Formula & Symmetry & Case & Functional & Remark & Result \\
\hline
GaTi$_6$Sc$_2$N$_6$ & Pmm2 & - & ML-r²SCAN & - & Drude plasma frequency 2.80 eV \\
Ar(110)/cubic CdS(110) junction & - & - & ML-r2SCAN+rVV10 with HSE06 band edges & - & valence-band offset (film minus the substrate) -4.57 eV \\
Mo2S5 & C2 & - & ML-G0W0 with spin-orbit coupling & - & estimated electronic band gap 1.69 eV \\
InZn$_2$PSe$_2$ & R3m & - & ML-r2SCAN+rVV10 & - & K$_0$ 67 GPa \\
Al$_6$Si$_2$AgS$_9$ & P2/c & - & ML-DD-r2SCANH with spin-orbit coupling & - & estimated electronic band gap 1.74 eV \\
crystalline HfZr/a-Al$_2$O$_3$ & - & - & ML-r²SCAN & a learned potential made the glass; this method failed a lab check & Φ$_m$,eff 3.63 eV \\
Be on CdS(000-1) & - & - & ML-r²SCAN & - & interface energy 0.82 J/m2 \\
V$_2$OF$_8$ & P$\bar{1}$ & (100) face & ML-r2SCAN+U & - & surface energy γ 0.06 J/m2 \\
Sn$_5$AgHf & P4/mmm & (001) face & ML-r²SCAN & - & surface energy γ 0.37 J/m2 \\
TaNi$_3$(001)/tetragonal HfO$_2$(001) junction & - & - & ML-r2SCAN+rVV10 & this method failed a lab check & interfacial work of separation 1.96 J/m2 \\
La$_4$Ti$_3$O$_{12}$(01$\bar{1}$2)/GaSb(100) junction & - & - & ML-r2SCAN+rVV10 with HSE06 band edges & - & valence-band offset (film minus the substrate) -3.72 eV \\
amorphous Te27Ge14Se59 & - & - & ML-r2SCAN with HSE06's shift & a learned potential made the glass; this method failed a lab check & estimated Tauc band gap 1.16 eV \\